In place of calculations or measurements, all entries below give a machine-learned model's estimate of what the named method would yield. Some random noise has been added.

Property: pairing energy (isolated neutral defects minus neutral pair, positive if bound); system: one C atom in place of a host Si atom directly beside a single Y atom replacing Si in silicon; ML-predicted HSE06 value: 1.6 eV.
With ML-predicted HSE06, the incremental binding energy (separate cluster and interstitial minus the combined complex, all neutral) for an extra Mo atom between lattice sites trapped by the Sn3V complex in Si (Fd-3m) is 1.9 eV.
For a system consisting of a dopant-vacancy complex of composition Zn2AsV in silicon, the ML-predicted HSE06 total complex binding energy (summed formation energies of the neutral constituents minus that of the neutral cluster) is 5.4 eV.
The ML-predicted HSE06 functional places the attachment energy (one extra neutral interstitial joining a neutral cluster, positive if bound) for a single Pd interstitial trapped by a vacancy with one Be on neighbouring lattice sites in Ge at 3.30 eV.
Based on ML-predicted HSE06, the pairwise binding energy for a single Ba atom replacing Ge and Al at an interstitial site in adjacent positions in the SiGe, ordered as zinc blende (the real alloy is random) lattice (remark: all defects neutral) is estimated at 3.24 eV.
With ML-predicted HSE06, the binding energy (drop in energy from two distant neutral defects to one neutral pair) for interstitial Ru and Re on a host lattice site on neighbouring sites in Ge (Fd-3m) is 1.92 eV.
The value we adopt for the ML-predicted HSE06 binding energy of the Sr_Ge substitutional defect as a nearest neighbour of Na at a site normally held by Ge in Ge (Fd-3m) (remark: all defects neutral) is 2.9 eV.
For the attachment energy (one extra neutral interstitial joining a neutral cluster, positive if bound) of an extra Zn atom between lattice sites attached to a cluster of one Si substituted next to a vacancy in germanium, ML-predicted HSE06 yields about 4.74 eV.
The ML-predicted HSE06 number for the neutral-pair binding energy (positive when the pair is more stable than its separate neutral parts) of a complex of the Br_Si substitutional defect and the Zr-on-Si substitution at nearest-neighbour separation in SiGe (F-43m) is 1.03 eV.
We consider interstitial Ni with a substitutional Br atom as its nearest neighbour in silicon (remark: all defects neutral), for which the ML-predicted HSE06 pair binding energy is about 1.30 eV.
In the case of a pair of adjacent defects in SiGe, ordered as zinc blende (the real alloy is random) comprising one W atom in place of a host Ge atom and Na at a site normally held by Si, the association energy (energy released on pairing, with all species neutral) from ML-predicted HSE06 is 1.8 eV.
Result for an extra S atom between lattice sites paired with the B interstitial at nearest-neighbour distance in germanium, ML-predicted HSE06 level, binding energy (drop in energy from two distant neutral defects to one neutral pair): about 1.2 eV.
Question: For the Cl interstitial added to a vacancy decorated with four Ga on adjacent substitutional sites in germanium (remark: all defects neutral), what is the interstitial trapping energy in ML-predicted HSE06? Answer: 5.29 eV.
Within ML-predicted HSE06, the defect-pair binding energy for the nearest-neighbour pair of the O interstitial and substitutional In on the Ge site in SiGe (F-43m) (remark: all defects neutral) comes to about 0.5 eV.
In ML-predicted HSE06, the neutral-pair binding energy (positive when the pair is more stable than its separate neutral parts) associated with the Ba_Si substitutional defect in the first coordination shell of a single Y atom replacing Si in SiGe, ordered as zinc blende (the real alloy is random) is 1.5 eV.
